Estimated by a model fitted to DFT

[ML-estimated r2SCAN+rVV10] face-centered cubic Ag (111)/CsCl-type NdZn (100) interface: work of separation = 2.1 J/m2
[ML-estimated r2SCAN+rVV10] CrB-type TaB (001)/orthorhombic PdSi (101) interface: work of separation = 3.99 J/m2
[ML-estimated r2SCAN+rVV10] hexagonal WC (10-10)/orthorhombic PdGe (011) interface: work of separation = 2.22 J/m2
[ML-estimated r2SCAN+rVV10] orthorhombic CaTiO3 (010)/orthorhombic MoO3 (100) interface: work of separation = 0.74 J/m2
[ML-estimated r2SCAN+rVV10] interface between Ni (001) and Nb-terminated aluminium diboride-type NbB2 (0001) (remark: this method has passed no lab check, and failed one on pairs that react): work of separation = 5.38 J/m2
[ML-estimated r2SCAN+rVV10] Pm-3m HfIr3(100) on Pnma BiCuS2(001) (remark: this method failed a lab check: work of separation): work of separation = 2.57 J/m2
[ML-estimated r2SCAN+rVV10] hexagonal Zn (10-10)/cubic HfO2 (110) interface (remark: this method failed a lab check: work of separation): work of separation = 0.9 J/m2
[ML-estimated r2SCAN+rVV10] L21 Co2FeGa (111)/bcc Cr (110) interface: work of separation = 4.78 J/m2
[ML-estimated r2SCAN+rVV10] rhombohedral Ti8C5 (01-15)/orthorhombic Ta5B6 (010) interface: work of separation = 4.52 J/m2
[ML-estimated r2SCAN+rVV10] L12 VRh3 (100)/orthorhombic RuP2 (101) interface (remark: this method failed a lab check: work of separation): work of separation = 4.32 J/m2
[ML-estimated r2SCAN+rVV10] hexagonal AlN (11-20)/orthorhombic BaBr2 (001) interface: work of separation = 0.55 J/m2
[ML-estimated r2SCAN+rVV10] Pnma NiSi(001) on P-4m2 InGaSb2(100) [zincblende (110)] (remark: this method failed a lab check: work of separation): work of separation = 1.19 J/m2
[ML-estimated r2SCAN+rVV10] tetragonal YSi2 (001)/tetragonal Bi2O2Te (103) interface (remark: this method failed a lab check: work of separation): work of separation = 1.13 J/m2
[ML-estimated r2SCAN+rVV10] tetragonal TaO2 (101)/rhombohedral La4Ti3O12 (0001) interface (remark: this method failed a lab check: work of separation): work of separation = 1.43 J/m2
[ML-estimated r2SCAN+rVV10] bcc V (100)/tetragonal Pb2ZrTiO6 (110) [perovskite (100)] interface (remark: this method failed a lab check: work of separation): work of separation = 3.13 J/m2
[ML-estimated r2SCAN+rVV10] β-Mo2N (101)/tetragonal Fe2B (211) interface: work of separation = 5.1 J/m2